Approximate values: calculated results with some random noise added.

Approximate DFT-r2SCAN | Te substituting for Ge or Si at the Si0.5Ge0.5/Si(110) heterointerface (areal density 1.19 × 10¹⁴ cm⁻²) (remark: the alloy is an ordered stand-in) | segregation energy (from the interior of Si0.5Ge0.5) | about -0.03 eV
Within the approximate r2SCAN+rVV10 approximation, the work of separation for I4/mcm Zr2Ni(110) on C2/m Ga4GeO8(20-1) (remark: this method failed a lab check: work of separation) takes the value 1.75 J/m².
For MoSSe monolayer (Se side down)/CoSi2(111), we find the approximate r2SCAN+rVV10 unrelaxed work of separation to be 0.1 J/m².
For interstitial vanadium diffusion in rutile tin dioxide (charge state +3, unpaired electrons: 2), the approximate DFT-HSE06 migration barrier (along [0 0 1]) is 1.1 eV.
Next is the (V(N) + H(i)) complex in sinoite (disilicon dinitride oxide) (remark: v_N–H_i(0) can rearrange into a lower defect; v_N–H_i can rearrange into a lower defect), where approximate DFT-HSE06 puts the metastable transition level below conduction band (0/-1) at about 1.60 eV.
Q: What is the approximate DFT-r2SCAN energy relative to the main interface site (in place of Ga, in the first atomic layer of GaN) for Cd in place of Al or Ga at the interface of Al0.25Ga0.75N on GaN(0001) (2.85×10¹⁴ per cm²)? A: about 0.0 eV.
If you need the segregation energy (from the interior of Ge) for Br as an interstitial at the interface of Ge on Si(110) (1.59×10¹⁴ per cm²) (remark: another sort of site lies lower), approximate DFT-HSE06 gives about 0.0 eV.
Q: What is the approximate DFT-r2SCAN segregation energy at the deepest site for Hg in Ru at 600 K? A: -1.03 eV.
The value we adopt for the approximate DFT-r2SCAN migration barrier (within the (0 0 1) plane) of P(i) diffusion in gallium nitride (charge state -1) (remark: In r2SCAN a form with the displaced host atom further from the guest, or the host further rearranged, lies up to 0.5 eV below the lowest compact form) is 1.2 eV.
Note on Se for Si in plane 1 (site 1, with 4 Si as neighbours) at a contact of amorphous Ti0.50Si0.50 on Si, sample 19: shift of the electron barrier with approximate r2SCAN (VASP, relaxed, k points: 4) is -0.2 eV.
Evaluating the electron barrier from the lower sheet into the upper for a BN/MoTe2 heterobilayer with approximate r2SCAN+rVV10 with HSE06 band edges gives 2.5 eV.
As for the (C(O) + Ga(Hf)) complex in monoclinic HZO (Pc, ordered alloy structure), the transition level above valence band (+1/-3) with approximate PBE0 comes out at 3.63 eV.
Note on substitutional Mn on the Al or Ga site at the Al0.25Ga0.75N/GaN(0001) heterointerface (areal density 2.85 × 10¹⁴ cm⁻²): segregation energy (from the interior of GaN) with approximate DFT-r2SCAN is about 0.0 eV.
Modelling the (P(In) + Zn(In)) complex in indium phosphide with approximate DFT-r2SCAN, one finds that the lowest energy found relative to the nearest pair (charge +1, 5.91 Å apart) is 0.08 eV.
